Estimates, from a fitted model

For each compound: ML-estimated lattice constant a [Å]; ML-estimated rigidity modulus [GPa]; ML-estimated characteristic Debye temperature [K]; ML-estimated total thermal conductivity [W/(m K)]; ML-estimated melting point [K]
KAl0.37Te1.63O6 (space group #227): 10.81, 50, 390, 3.19, 1300
K2 La1 Na1 O9 Te2 (space group #152): 7.16, 37, 370, 1.34, 1500
Cu0.18Zn0.82Sc2Se4 (space group Fd-3m): 11.38, 27, 270, 1.91, 1600
Er1 F4 Rb1 (space group #144): 7.20, 21, 270, 1.97, 1200
NaHg2ITe2 (space group P6222): 7.43, 9, 110, 0.314, 780
Na0.94Ti0.26Ni0.74O2 (space group #166): 4.031, 64, 520, 3.51, 1500
Pd3 Y7 (space group #186): 10.45, 17, 200, 1.16, 1300
Mg2LiCd3O8 (space group Fd-3m): 8.72, 47, 410, 2.57, 1400